According to ML-r2SCAN, Nb3Pt on InAlAs2(001) has an interfacial energy per unit area (γ$_{int}$) of 0.74 J m⁻².
According to ML-r2SCAN, the Ta$_{3}$Sn–H-terminated diamond (110) interface has an interfacial energy per unit area (γ$_{int}$) of 0.67 J m⁻².
According to ML-r2SCAN, TiSb2 on 4H-SiC(0001) has an interfacial energy per unit area (γ$_{int}$) of 1.71 J m⁻².
According to ML-r2SCAN, TiCu on InAlAs2(001) has an interfacial energy per unit area (γ$_{int}$) of -0.12 J m⁻².
At the ML-r2SCAN level, the VPt–Ga$_{2}$AsP (110) interface shows an interfacial energy per unit area (γ$_{int}$) of 0.83 J m⁻².
According to ML-r2SCAN, the NiAl–Ga$_{2}$AsP (001) interface has an interfacial energy per unit area (γ$_{int}$) of 1.30 J m⁻².
At the ML-r2SCAN level, the Au$_{2}$Bi–ZnO (10-10) interface shows an interfacial energy per unit area (γ$_{int}$) of 0.69 J m⁻².
At the ML-r2SCAN level, the Pt$_{7}$Cu–CdSe (000-1) interface shows an interfacial energy per unit area (γ$_{int}$) of 0.80 J m⁻².
According to ML-r2SCAN, the RhSn$_{2}$–BeTe (110) interface has an interfacial energy per unit area (γ$_{int}$) of 0.93 J m⁻².
According to ML-r2SCAN, VSb2 on In2AsP(110) has an interfacial energy per unit area (γ$_{int}$) of 0.74 J m⁻².
According to ML-r2SCAN, the RuAl–GaSb (110) interface has an interfacial energy per unit area (γ$_{int}$) of 0.85 J m⁻².
At the ML-r2SCAN level, the Mg$_{2}$Cu–β-Ga$_{2}$O$_{3}$ (001) interface shows an interfacial energy per unit area (γ$_{int}$) of -3.11 J m⁻².